Learned estimates of DFT results for real and hypothetical materials.

formula; symmetry; theory; zero-point vibrational energy [meV atom⁻¹]
Li₂CrSe₄ (lithium chromium selenide); P-1; ML-r2SCAN+rVV10; 32.6